Surrogate-model predictions

With estimated r2SCAN+rVV10, we obtain for P42/ncm AuBr(001) on I4/mmm Sr4As2O(001) a work of separation of 0.39 J/m².

Calculations on Cu (001) bonded to Ta₂Si (101) with estimated r2SCAN+rVV10 (remark: this method has passed no lab check, and failed one on pairs that react) yield a work of separation of 3.74 J/m².

With estimated r2SCAN+rVV10, we obtain for cubic YSe (100) grown on rhombohedral Ca₂PI (101̄4) (remark: this method failed a lab check: work of separation) a work of separation of 0.44 J/m².

With estimated r2SCAN+rVV10, we obtain for cubic ThRh₃ (111) grown on rhombohedral Bi (011̄2) a work of separation of 2.42 J/m².

With estimated r2SCAN+rVV10, we obtain for R-3m Pt3Te4(0001) on Pnma NiSi(001) a work of separation of 1.11 J/m².

With estimated r2SCAN+rVV10, we obtain for hexagonal Ti₂InN (0001) grown on hexagonal HfB₂ (0001) a work of separation of 7.85 J/m².

With estimated r2SCAN+rVV10, we obtain for cubic NiMnSb (111) grown on monoclinic MoO₂ (010) a work of separation of 2.17 J/m².

With estimated r2SCAN+rVV10, we obtain for monoclinic NbSb₂ (001) grown on tetragonal Hf₂Si (211) a work of separation of 3.17 J/m².

With estimated r2SCAN+rVV10, we obtain for cubic LaBi (100) grown on tetragonal ZnSb₂O₆ (100) (remark: this method failed a lab check: work of separation) a work of separation of 1.98 J/m².

With estimated r2SCAN+rVV10, we obtain for cubic Al (100) grown on orthorhombic CoGe₂ (111) a work of separation of 2.13 J/m².

Calculations on Pmc21 ScAlN2(110) [wurtzite (10-10)] on P3121 GaPO4(10-12) with estimated r2SCAN+rVV10 yield a work of separation of 2.06 J/m².

Calculations on rhombohedral TeO₃ (0001) grown on trigonal Se (101̄0) with estimated r2SCAN+rVV10 yield a work of separation of 1.55 J/m².

With estimated r2SCAN+rVV10, we obtain for CuAu(101) on Ti-ended Ti3SiC2(0001) (312 MAX structure) (remark: this method has passed no lab check, and failed one on pairs that react) a work of separation of 3.99 J/m².

Calculations on Cmmm Ta5B6(010) on I41/amd Sn(110) with estimated r2SCAN+rVV10 yield a work of separation of 2.71 J/m².

With estimated r2SCAN+rVV10, we obtain for cubic Au (111) grown on cubic AgSbF₆ (110) (remark: this method failed a lab check: work of separation) a work of separation of 0.41 J/m².

With estimated r2SCAN+rVV10, we obtain for Pna21 ZnGeN2(010) on R-3 ZnSnF6(01-12) a work of separation of 1.13 J/m².

Calculations on cubic Rh (100) grown on orthorhombic RuAs₂ (101) with estimated r2SCAN+rVV10 (remark: this method failed a lab check: work of separation) yield a work of separation of 3.69 J/m².

With estimated r2SCAN+rVV10, we obtain for hexagonal CdS (101̄0) grown on cubic YNiBi (100) a work of separation of 1.2 J/m².

With estimated r2SCAN+rVV10, we obtain for hexagonal ZrTe (112̄0) grown on hexagonal TaSi₂ (101̄0) a work of separation of 2.55 J/m².

With estimated r2SCAN+rVV10, we obtain for hexagonal Os (101̄1) grown on hexagonal ZrNi₃ (101̄1) a work of separation of 5.36 J/m².

With estimated r2SCAN+rVV10, we obtain for rhombohedral GeTe (112̄0) grown on rhombohedral KYS₂ (101̄4) a work of separation of 0.48 J/m².

With estimated r2SCAN+rVV10, we obtain for cubic Ca (110) grown on rhombohedral RbErO₂ (101̄4) (remark: this method failed a lab check: work of separation) a work of separation of 0.87 J/m².

Calculations on hexagonal C (0001) grown on orthorhombic FeAl₃Si₂ (110) with estimated r2SCAN+rVV10 yield a work of separation of 0.26 J/m².

Calculations on hexagonal Ti₂AlN (0001) grown on hexagonal NbN (101̄1) with estimated r2SCAN+rVV10 yield a work of separation of 4.01 J/m².

Calculations on tetragonal ZrSiO₄ (110) grown on cubic CrN (100) with estimated r2SCAN+rVV10 yield a work of separation of 1.26 J/m².

With estimated r2SCAN+rVV10, we obtain for cubic SrPd₂ (110) grown on cubic ScPt₃ (110) a work of separation of 3.65 J/m².

Calculations on tetragonal CuAu (101) grown on rhombohedral HgIn (011̄2) with estimated r2SCAN+rVV10 yield a work of separation of 1.74 J/m².

With estimated r2SCAN+rVV10, we obtain for Pm-3n W(110) on R-3c AlF3(10-14) (remark: this method failed a lab check: work of separation) a work of separation of 1.11 J/m².

Calculations on hexagonal Cr₂AlC (101̄0) grown on orthorhombic IrSi (101) with estimated r2SCAN+rVV10 yield a work of separation of 2.48 J/m².

With estimated r2SCAN+rVV10, we obtain for Fm-3m HoTe(100) on Im-3m Na(100) a work of separation of 0.6 J/m².

With estimated r2SCAN+rVV10, we obtain for orthorhombic W₂C (010) grown on tetragonal Sr₃SiO₅ (110) (remark: this method failed a lab check: work of separation) a work of separation of 1.98 J/m².

With estimated r2SCAN+rVV10, we obtain for tetragonal Pt₂Si (100) grown on tetragonal FePt (101) a work of separation of 3.25 J/m².